Calculated results with some random noise added

With approximate HSE06, we obtain for interstitial F beside a F_i interstitial in monoclinic ZrO2 (remark: F_i can rearrange into a lower defect) a pair binding energy (F_i(-1) + F_i(-1) → F_i–F_i(-2)) of -0.61 eV.

Calculations on N migration by the vacancy mechanism in SrTiO3 (I4/mcm) (tetragonal, on O's site, paired with a vacancy of O, charge +1) with approximate r2SCAN (remark: The test that the top is a first-order saddle didn't settle) yield a diffusion barrier (in all three dimensions) of 1.85 eV.